Estimated by a model fitted to DFT

GaAs, F<sub>As</sub>–B<sub>Ga</sub> pair by ML-HSE06 hybrid DFT (remark: shallow levels aren't counted) -> ε(2+/0) − E<sub>v</sub> 0.69 eV
2H-WS2 (space group P63/mmc), Cd on W's site next to Nb on W's site by estimated HSE06 hybrid DFT (remark: shallow levels aren't counted) -> ε(0/1-) − E<sub>v</sub> 0.16 eV
molybdenite (MoS<sub>2</sub>) (space group No. 194), Ni<sub>i</sub>–Ga<sub>S</sub> pair by estimated HSE06 hybrid DFT (remark: shallow levels aren't counted) -> ε(0/1-) − E<sub>v</sub> 1.14 eV
HfZrO4 (space group Pc), La on Hf's site next to Sb on Hf's site, an ordered alloy by ML-HSE06 hybrid DFT (remark: shallow levels aren't counted) -> ε(0/2-) − E<sub>v</sub> 4.07 eV